Calculated results with some random noise added

approximate HSE06 predicts that Sn at a Si site in α-quartz SiO2 has a (0/-1) level measured from the valence band maximum of 6.27 eV. approximate r2SCAN gives vacancy-assisted Se on P sites (with V_P) carrying total charge -2 in zinc-blende GaP an activation energy for migration (in all three dimensions) of 3.06 eV. approximate HSE06 predicts that a complex of boron at a gallium site and germanium on the gallium site in hexagonal GaN has a binding energy with the Fermi level at the valence band's top of 0.02 eV. approximate HSE06 predicts that F in place of one O atom paired with substitutional N on the O sublattice in o-HfO2 (Pca21) has a transition level above valence band (+1/0) of 1.52 eV. approximate HSE06 gives the Cl_O-O_i pair in sapphire (Al2O3) a +2/+1 level, VBM-referenced of 0.76 eV. approximate HSE06 gives the first-neighbour pair formed by Y on the Ti sublattice and an interstitial H atom in anatase TiO2 a +1/0 charge-state transition energy above the VBM of 0.95 eV. approximate HSE06 predicts that C on N's site next to Ge on Al's site in 2H-AlN has a fixed-charge binding energy for C_N(-1) + Ge_Al(+1) → C_N–Ge_Al(0) of 1.5 eV. approximate HSE06 predicts that one Zn atom in place of a host Ga atom in the first coordination shell of substitutional Li on the Zn site in InGaZnO4 (P2/m) (an ordered alloy) has an energy released by the reaction Li_Zn(0) + Zn_Ga(0) → Li_Zn–Zn_Ga(0) of -0.03 eV. approximate r2SCAN predicts that substitutional Se on the As sublattice diffusing with a As vacancy, q = -2 in AlAs (zinc-blende) has a migration barrier (in all three dimensions) of 3.11 eV. approximate HSE06 gives a nearest-neighbor pair of a H_i interstitial and a nitrogen atom occupying an oxygen site in hexagonal La2O3 (remark: N_O–H_i(+5) may not be converged; N_O(+4) may not be converged) an energy gain upon N_O(+4) + H_i(+1) → N_O–H_i(+5) of -0.12 eV. approximate r2SCAN predicts that H migration by the interstitial mechanism in SiGe (F-43m) (ordered zinc-blende, charge -1) has a migration barrier (in all three dimensions) of 1.17 eV. approximate HSE06 gives the V_Sn defect directly beside Ta occupying one Sn site in rutile SnO2 (P42/mnm) (remark: Ta_Sn–v_Sn(+1) can rearrange into a lower defect; the host may rearrange around Ta_Sn–v_Sn(+1); the host may rearrange around Ta_Sn–v_Sn(0); Ta_Sn–v_Sn can rearrange into a lower defect) a position of the +1/0 level above the VBM of 0.53 eV. approximate HSE06 predicts that C occupying one Ge site directly beside substitutional Ga on the Ge site in diamond-cubic Ge has a binding energy (positive if they attract) (C_Ge(0) + Ga_Ge(-1) → C_Ge–Ga_Ge(-1)) of 0.4 eV. approximate HSE06 gives the first-neighbour pair formed by interstitial H and S occupying one O site in β-Ga2O3 a pair binding energy (S_O(0) + H_i(+1) → S_O–H_i(+1)) of -0.22 eV. approximate HSE06 predicts that the F_O-Ge_Y complex in cubic Y2O3 (Ia-3) has a transition level for +2/0 relative to the VBM of 3.51 eV. approximate HSE06 gives C on O's site next to Ta on Zr's site in monoclinic ZrO2 (remark: the host may rearrange around C_O–Ta_Zr(+7); C_O–Ta_Zr(+7) may not be converged; C_O(+6) may not be converged) an association energy for C_O(+6) + Ta_Zr(+1) → C_O–Ta_Zr(+7) of -0.72 eV. approximate HSE06 gives Cl at a site normally held by C next to the As_Si substitutional defect in 4H-SiC (remark: As_Si–Cl_C(+4) may not be converged) a complex binding energy with E_F at the valence band's top of -2.15 eV. approximate HSE06 predicts that sulfur hopping via vacancies in InP (F-43m) (zinc-blende, on P's site, paired with a vacancy of P, charge +2) (remark: The guest and the vacancy have formal charges of one sign, so they may repel, and be kept together only by the definition) has a diffusion barrier (in all three dimensions) of 2.68 eV. approximate HSE06 predicts that a nearest-neighbor pair of substitutional Pt on the Si sublattice and a Ge_Si substitution in silicon has a binding energy (positive if they attract) (Ge_Si(0) + Pt_Si(+2) → Ge_Si–Pt_Si(+2)) of -0.42 eV. approximate HSE06 predicts that a vacant B site next to an extra, interstitial H atom in bulk hexagonal BN (remark: v_B can rearrange into a lower defect) has a binding energy of the 0 complex of 3.9 eV. approximate HSE06 gives a H interstitial in rhombohedral LaAlO3 (R-3c) a transition level above valence band (+1/-1) of 3.8 eV. approximate HSE06 gives Si on Ga's site next to Te on As's site in zinc-blende GaAs (F-43m) a binding energy (positive if they attract) (between neutral defects) of -0.46 eV. approximate HSE06 predicts that the nearest-neighbour pair of Sb substituting for Ge and F occupying one O site in rutile GeO2 has a binding energy (positive if they attract) (between neutral defects) of 0.8 eV. approximate r2SCAN gives As on interstitial sites in the -1 charge state in zinc-blende ZnS a migration barrier (in all three dimensions) of 0.25 eV. approximate HSE06 predicts that substitutional indium on the zinc sublattice paired with lithium replacing a zinc atom in wurtzite ZnO (remark: Li_Zn probably holds its hole too weakly here) has a binding energy (positive if they attract) (Fermi level at mid-gap) of 1.27 eV. approximate HSE06 gives a V_Be vacancy in wurtzite BeO a transition level above valence band (-1/-2) of 2.23 eV. approximate HSE06 gives the C_O-W_In complex in bixbyite In2O3 (Ia-3) (remark: C_O–W_In(+6) has rearranged away from the named sites; the host may rearrange around C_O–W_In(+6); C_O–W_In(+6) may not be converged; C_O–W_In(+5) has rearranged away from the named sites; the host may rearrange around C_O–W_In(+5); C_O–W_In(+5) may not be converged; a level of C_O–W_In may be missing) a +6/+5 charge-state transition energy above the VBM of 1.22 eV. approximate HSE06 gives N substituting for O next to one N atom in place of a host O atom in litharge-type SnO a binding energy (positive if they attract) (between neutral defects) of -0.17 eV. approximate HSE06 predicts that an Al_Mg substitution paired with an O vacancy in periclase (MgO) (remark: at or just beyond a band edge in HSE06) has a (+1/0) level measured from the valence band maximum of 6.86 eV. approximate HSE06 gives an extra, interstitial O atom beside W on the Hf site in HfZrO4 (Pc) (an ordered alloy) (remark: W_Hf–O_i(-6) may not be converged; some electrons of W_Hf–O_i(-6) may be the host's own; some electrons of W_Hf(-6) may be the host's own; W_Hf(-6) may not be converged; the host may rearrange around W_Hf(-6)) an equilibrium binding energy at the conduction band's bottom of -0.05 eV. approximate HSE06 predicts that Pd migration by the interstitial mechanism in Si2N2O (Cmc21) (orthorhombic, charge 0) has a hopping barrier for long-range diffusion (along [0 0 1]) of 0.13 eV. approximate r2SCAN gives H in interstitial configuration in fcc Ir a diffusion barrier (in all three dimensions) of 0.76 eV.